Values estimated by a neural network:

ML-r2SCAN run on Si25.4Al6.2Mg5.4B4.6O30.4N28 glass (remark: a learned potential made the glass) finished: static dielectric constant = 7.32
ML-r2SCAN run on amorphous N76Sr17B7 oxynitride with 65% N (remark: a learned potential made the glass) finished: static dielectric constant = 7.7